LaP [Fm-3m], (110) slab by ML-r2SCAN meta-GGA -> work function 3.45 eV